Surrogate-model predictions

## P6/mmm LaZn5(10-10) on P4/nmm LaSF(001)
ML-predicted r²SCAN+rVV10 results
remark: this method failed a lab check: work of separation
work of separation: 1.18 J/m²

## orthorhombic Cs$_{2}$P$_{3}$(111)/cubic BaS(100) stack
ML-predicted r²SCAN+rVV10 results
work of separation: 0.27 J/m²

## P63/mmc Lu(10-11) on Fm-3m Pt(110)
ML-predicted r²SCAN+rVV10 results
work of separation: 5.95 J/m²

## tetragonal Co$_{2}$B(110)/cubic TiN(100) stack
ML-predicted r²SCAN+rVV10 results
work of separation: 2.88 J/m²

## CoAl(110)/Si-terminated W$_{5}$Si$_{3}$(110)
ML-predicted r²SCAN+rVV10 results
remark: this method has passed no lab check, and failed one on pairs that react
work of separation: 3.51 J/m²

## I4/mcm Co2B(110) on R-3m Y2C(0001)
ML-predicted r²SCAN+rVV10 results
work of separation: 3.56 J/m²

## R-3m SnSb2Te4(0001) on Pn-3m Cu2O(111)
ML-predicted r²SCAN+rVV10 results
work of separation: 0.81 J/m²

## cubic TbHg(111)/loellingite FeAs$_{2}$(001) stack
ML-predicted r²SCAN+rVV10 results
remark: this method failed a lab check: work of separation
work of separation: 2.86 J/m²

## L12 VRh$_{3}$(111)/trigonal SnS$_{2}$(0001) stack
ML-predicted r²SCAN+rVV10 results
remark: this method failed a lab check: work of separation
work of separation: 2.24 J/m²

## P4/mmm TiAl(101) on P42/mnm IrO2(110)
ML-predicted r²SCAN+rVV10 results
work of separation: 4.69 J/m²

## hexagonal Ni$_{3}$N(0001)/hexagonal Hf$_{5}$Ge$_{3}$(0001) stack
ML-predicted r²SCAN+rVV10 results
work of separation: 4.59 J/m²

## hexagonal Tc(10-11)/hexagonal BN(0001) stack
ML-predicted r²SCAN+rVV10 results
remark: this method failed a lab check: work of separation
work of separation: 1.11 J/m²